# ML estimates for real and hypothetical materials (not calculations)

compound  theory  remark  conduction-band edge of the second layer above that of the first layer [eV]
AlAs–In0.875Ga0.125As0.125P0.875 heterointerface, coherently strained to (001)-oriented GaAs  ML-HSE06 + spin-orbit coupling  this method failed a lab check  -0.32